Machine-learning estimates for possibly hypothetical materials (not simulated directly):

[ML-r²SCAN+rVV10 with HSE06 band edges] ScTaCo2BiSb (I-4, #82), V_Ta (remark: further charges may be stable): E(+/0) - E_VBM = 0.49 eV
[ML-HSE06] ZnGeSbAs (Cc, #9), vanadium dopant on a Zn site (remark: further charges may be stable): E(+/0) - E_VBM = 0.23 eV
[ML-DD-RSH-CAM] Ga4GeO8 (C2/m, #12), Cr_Ga (remark: further charges may be stable): E(+/0) - E_VBM = 1.88 eV
[ML-r²SCAN with HSE06 band edges] Rb2As3 (Fmmm, #69), Si_As (remark: further charges may be stable): E(+/0) - E_VBM = 0.01 eV
[ML-r²SCAN with HSE06 band edges] TiSnO4 (I41md), Nb on Ti's site (remark: further charges may be stable): E(+/0) - E_VBM = 3.04 eV
[ML-DD-RSH-CAM] KNdS2 (R-3m, #166), K_i (remark: further charges may be stable; 4f levels left out): E(+/0) - E_VBM = 3.80 eV
[ML-HSE06] strontium aluminum fluoride (SrAlF5) (P21/c, #14), F_i (remark: further charges may be stable): E(+/0) - E_VBM = 0.85 eV
[ML-HSE06] Cd4Te3S (Pmn21, #31), In_Cd (remark: further charges may be stable): E(+/0) - E_VBM = 1.59 eV
[ML-HSE06] ZnTe (F-43m), interstitial Te (remark: further charges may be stable): E(+/0) - E_VBM = 0.39 eV
[ML-r²SCAN+rVV10 with HSE06 band edges] zinc diselenide (ZnSe2) (C2/c, #15), As_Se (remark: further charges may be stable): E(+/0) - E_VBM = 0.13 eV
[ML-DD-RSH-CAM] β-RbNdMo2O8, Zr_Nd (remark: further charges may be stable; 4f levels left out): E(+/0) - E_VBM = 5.61 eV
[ML-HSE06] zinc pyrovanadate (Zn2V2O7) (C2/c, #15), Cl_O (remark: further charges may be stable): E(+/0) - E_VBM = 2.28 eV
[ML-DD-RSH-CAM] In3Ga3Sb8 (C2, #5), Sb_Ga (remark: further charges may be stable): E(+/0) - E_VBM = 0.56 eV
[ML-HSE06] ErLiSe₂ (R-3m), selenium-on-erbium antisite (remark: further charges may be stable; 4f levels left out): E(+/0) - E_VBM = 0.89 eV
[ML-HSE06] Mg2Ge (Fm-3m), Ge vacancy (remark: further charges may be stable): E(+/0) - E_VBM = 0.49 eV
[ML-r²SCAN with HSE06 band edges] Sr2CoTaO6 (Fm-3m, #225), F_O (remark: further charges may be stable): E(+/0) - E_VBM = 2.80 eV